| crystal | method | remark | estimated Tauc gap [eV] |
|---|---|---|---|
| amorphous Zr46Si32Ta22 oxide | ML-r2SCAN with HSE06's shift | a learned potential made the glass; this method failed a lab check | 5.12 |